crystal  symmetry  case  method  remark  result
tetragonal In1 Si2 Y2(211)  #127  -  ML-DFT (r2SCAN)  -  work function 3.8 eV
monoclinic Al3 Hf1 Ni2 Pd6 Se12(100)  #11  -  ML-RPBE  -  RPBE adsorption energy of H -0.1 eV
P63/mmc Ti(0001) on P42/ncm AuI(001)  -  -  ML-r²SCAN+rVV10 with HSE06 band edges  this method failed a lab check  φ_Bn 1.6 eV
amorphous Ge24Te76  -  -  ML-r²SCAN+D3  a learned potential made the glass  estimated bandgap energy with band tails omitted 0.9 eV
monolayer WS2 supported on Bi (0001)  -  -  ML-r²SCAN+rVV10 with HSE06 band edges  this method failed a lab check  φ_Bn 0.3 eV
amorphous 67.5ZnO·11.9Ga2O3·11.3Lu2O3·9.3In2O3  -  -  ML-DFT (r2SCAN)  a learned potential made the glass  total dielectric constant (electronic + ionic) 14
hexagonal F9 In1 Na2 Rb3(10-11)  #187  -  ML-RPBE  -  RPBE adsorption energy of N 2.3 eV
hexagonal As2 Pt1 Zr6  #189  -  ML-DFT (r2SCAN)  -  G 70 GPa
largely disordered Ru3Sr deposited on amorphous Al2O3  -  -  ML-DFT (r2SCAN)  a learned potential made the glass; this method failed a lab check  metal gate effective work function 3.4 eV
interface of InP0.5As0.5 with Hg0.125Cd0.875S0.6875Se0.3125, pseudomorphic on InP(001)  -  -  ML-HSE06+SOC  this method failed a lab check  conduction band lineup (Hg0.125Cd0.875S0.6875Se0.3125 measured from InAs0.5P0.5) -0.2 eV
KLi2AsS4  I-42m  -  ML-hybrid DFT (HSE06)  -  estimated VBM–CBM gap 2.9 eV
RaB2Se6  Cmce  N on Se's site  ML-hybrid DFT (HSE06)  further charges may be stable  acceptor ionization energy (0/−) 0.8 eV
Cs2HfTe3  P21/m  -  ML-DFT (r2SCAN)  -  isotope-pure κ_ph at T = 300 K, averaged over directions (BTE, r2SCAN) 0.4 W/(m·K)
tetragonal Bi2 In2 S3 Se3  #114  vacancy-mediated Bi self-diffusion, ion charge: 3, path: the easiest  ML-HSE06 on a learned potential's paths  -  barrier height for migration 1.2 eV
tetragonal La1 P2 Pt2(101)  #129  -  ML-DFT (r2SCAN)  -  work function 3.2 eV
monoclinic C11H16ClF5S2  #9  -  ML-r²SCAN+rVV10  -  m_h* 15 m₀